Machine-learning estimates, not calculations

polar orthorhombic HfO₂ [#29], complex of a vanadium interstitial defect and Mn substituting for Hf; ML-estimated HSE06; binding energy (positive if they attract) (Mn_Hf(-2) + vanadium_i(+2) → Mn_Hf–vanadium_i(0)): 1.9 eV